Rough figures, taken from calculations and perturbed at random

A defect pair of antisite C on the Si sublattice and a substitutional O impurity at the C site in 4H-silicon carbide was studied in approximate DFT-HSE06, where its transition level above valence band (+1/0) equals 2.72 eV.

C on O's site next to P on Si's site in α-quartz SiO2 (P3221) was studied in approximate DFT-HSE06 (remark: the host may rearrange around C_O–P_Si(+3); C_O–P_Si(+3) may not be converged), where its transition level above valence band (+3/+1) equals 1.04 eV.

Within approximate DFT-HSE06, a defect pair of a substitutional Si impurity at the Hf site and interstitial F in m-hafnium oxide (remark: the host may rearrange around Si_Hf–F_i(0); Si_Hf–F_i can rearrange into a lower defect) is found to have a transition level above valence band (0/-1) of 1.79 eV.

A defect pair of a substitutional Ca impurity at the Al site and interstitial Cu in alpha-alumina (R-3c) was studied in approximate DFT-HSE06, where its transition level above valence band (+2/+1) equals 1.23 eV.